Learned estimates of DFT results (not simulated directly)

MgThN2 (space group I4_1/amd, No. 141), Mg_Th–Th_Mg double antisite, charge: 0; ML-r²SCAN; energy to exchange two nearby atoms 1.0 eV
ZnSnSe3 (space group R-3, No. 148), Sn_Zn–Zn_Sn double antisite, charge: 0; ML-r²SCAN; energy to exchange two nearby atoms 0.7 eV
CoSi (space group P213), Co and Si on each other's sites, charge: 0; ML-r²SCAN; energy to exchange two nearby atoms 3.7 eV
SrCa2Pd2Pt7 (space group R-3m, No. 166), Pd_Pt–Pt_Pd double antisite, charge: 0; ML-r²SCAN; energy to exchange two nearby atoms 0.3 eV
LuSe2 (space group Pnma, No. 62), Se_Lu–Lu_Se double antisite, charge: 0; ML-r²SCAN+rVV10; energy to exchange two nearby atoms 4.2 eV
Sc7Mn4AlS16 (space group Fd-3m, No. 227), Mn_Sc–Sc_Mn double antisite, charge: 0; ML-r²SCAN; energy to exchange two nearby atoms 0.6 eV
Ba4In2Te2S5 (space group P4/mbm, No. 127), Ba_In–In_Ba double antisite, charge: 0; ML-r²SCAN+rVV10; energy to exchange two nearby atoms 3.5 eV
MgPdF6 (space group P-1), Mg and Pd on each other's sites, charge: 0; ML-r²SCAN; energy to exchange two nearby atoms 2.2 eV
Co2Cu5 (space group C2/m), Cu and Co on each other's sites, charge: 0; ML-r²SCAN; energy to exchange two nearby atoms -0.1 eV
ScGa3 (space group Pm-3m), Ga and Sc on each other's sites, charge: 0; ML-r²SCAN; energy to exchange two nearby atoms 2.4 eV
KCuMgTe2 (space group P3m1, No. 156), K_Mg–Mg_K double antisite, charge: 0; ML-r²SCAN; energy to exchange two nearby atoms 1.8 eV
NiCuF6 (space group R-3, No. 148), Ni_Cu–Cu_Ni double antisite, charge: 0; ML-r²SCAN; energy to exchange two nearby atoms 0.5 eV
Sr2Ni3 (space group P-3m1, No. 164), Sr_Ni–Ni_Sr double antisite, charge: 0; ML-r²SCAN; energy to exchange two nearby atoms 3.2 eV
TmAl2MoIr4 (space group P4/mmm, No. 123), Ir_Mo–Mo_Ir double antisite, charge: 0; ML-r²SCAN; energy to exchange two nearby atoms 0.8 eV
Hf2Zn3 (space group Fdd2, No. 43), Zn_Hf–Hf_Zn double antisite, charge: 0; ML-r²SCAN; energy to exchange two nearby atoms 2.0 eV
MnZn2FeIr6Au6 (space group I4_122, No. 98), Au_Mn–Mn_Au double antisite, charge: 0; ML-r²SCAN; energy to exchange two nearby atoms 0.0 eV
CrFe2MoAu4 (space group Imm2), Cr and Au on each other's sites, charge: 0; ML-r²SCAN; energy to exchange two nearby atoms 0.5 eV
Li2NbF6 (space group P-31m), Li and Nb on each other's sites, charge: 0; ML-r²SCAN; energy to exchange two nearby atoms 3.6 eV
Pd3Sn4 (space group C2/m, No. 12), Pd_Sn–Sn_Pd double antisite, charge: 0; ML-r²SCAN; energy to exchange two nearby atoms 1.6 eV
Rh7Pt2 (space group C2/m, No. 12), Rh_Pt–Pt_Rh double antisite, charge: 0; ML-r²SCAN; energy to exchange two nearby atoms -0.1 eV
ordered In0.2Ga0.8Sb (space group R3m, No. 160), Ga_In–In_Ga double antisite, charge: 0; ML-r²SCAN+rVV10; energy to exchange two nearby atoms -0.2 eV
Tc2MnCu16 (space group R3m, No. 160), Cu_Mn–Mn_Cu double antisite, charge: 0; ML-r²SCAN; energy to exchange two nearby atoms -0.3 eV
ordered Co17Si4.5Ge0.5 (space group P4/nbm, No. 125), Co_Si–Si_Co double antisite, charge: 0; ML-r²SCAN; energy to exchange two nearby atoms 0.0 eV
SrTa3O4 (space group Cmmm, No. 65), Ta_Sr–Sr_Ta double antisite, charge: 0; ML-r²SCAN; energy to exchange two nearby atoms 4.8 eV